Fe₃NiGe₄ in R3 / ML-DFT-PBEsol / predicted E_gap: 0.00 eV